Just to confirm, the room-temperature ML-estimated Debye temperature Θ_D of BiGeLu is 240 K.
Just to confirm, the room-temperature ML-estimated Debye temperature Θ_D of ClHLi2O is 382 K.
Just to confirm, the room-temperature ML-estimated Debye temperature Θ_D of Nd4P9Rh8 is 359 K.
Just to confirm, the room-temperature ML-estimated Debye temperature Θ_D of Cl2O5SbSr3 is 273 K.
Just to confirm, the room-temperature ML-estimated Debye temperature Θ_D of hexagonal AlCr2Sn (P63/mmc) is 383 K.
Just to confirm, the room-temperature ML-estimated Debye temperature Θ_D of Sr2CuTe0.94W0.06O6 is 418 K.
Just to confirm, the room-temperature ML-estimated Debye temperature Θ_D of SrCrFeAs2 (I4/mmm) is 222 K.